compound, space group, functional, C_abs/V of a small sphere in water (400–700 nm) [μm²/μm³]
HfMg14NbCd9Pd12, Fmmm, ML-r2SCAN, 20.3
AuNi2CoPt, P21/m, ML-r2SCAN, 15.2
Ba14La3Al2Ga10Sn7Pd42, R-3m, ML-r2SCAN, 21.1
Ca5Ag2As, I4/mcm, ML-r2SCAN, 35.1
SrNaSn2N2, P-4m2, ML-r2SCAN, 20.0
Y3Mg3Zr4NiPt12, Immm, ML-r2SCAN, 15.8
Ca8As3Pt2Au3, P4/mmm, ML-r2SCAN, 19.0
CaIrPtGe2, I-4m2, ML-r2SCAN, 18.8
ScRhAl3, Pnma, ML-r2SCAN, 16.4
RuNbAl2, P4/mmm, ML-r2SCAN, 14.6
La4Ni3As8, P-4m2, ML-r2SCAN+rVV10, 19.7
LaMg7Cu12Pd12, Pmmm, ML-r2SCAN, 20.6